Estimated by a model fitted to DFT

Task: estimate the ML-predicted r²SCAN+rVV10 result for V2C(010) (Pbcn) with a LuRh2(111) (Fd-3m) overlayer.
Answer: work of separation per unit area 4.8 J m-2

Q: What does ML-predicted r²SCAN+rVV10 give for the Na(110)/Ta-ended Ta2N(0001) interface (remark: this method has passed no lab check, and failed one on pairs that react)?
A: The interface separation energy is 1.6 J m-2.